Formula; Symmetry; Functional; Remark; Result
I41/a BaMoO4(001)/P21/c Ca3WO6(001) interface; -; ML-r2SCAN+rVV10; this method failed a lab check; W_sep 1.32 J m-2
interface between BiTl and a-ZrO2; -; ML-r²SCAN; "a learned potential made the glass; this method failed a lab check"; effective metal work function 4.12 eV
AcTaO4; C2/c; ML-HSEsol; -; predicted band gap E_g 5.80 eV
Cd(0001)/B-terminated ZrB2(0001) (aluminium diboride structure); -; ML-r2SCAN+rVV10; this method failed a lab check; W_sep 2.31 J m-2
Nb4ZnFe4Ir4Ru3; Pm; ML-r²SCAN; -; average linear thermal expansivity at T = 300 K 7.4 ×10⁻⁶ K⁻¹
VW8Sn4; R-3m; ML-r²SCAN; -; bulk modulus B 191 GPa
GaCuSc2O6; R-3; ML-r²SCAN; -; shear modulus G 83 GPa
amorphous Ti81Co19 oxynitride with 50% N; -; ML-r2SCAN with HSE06's shift; "a learned potential made the glass; this method failed a lab check"; predicted E_g (Tauc) 2.86 eV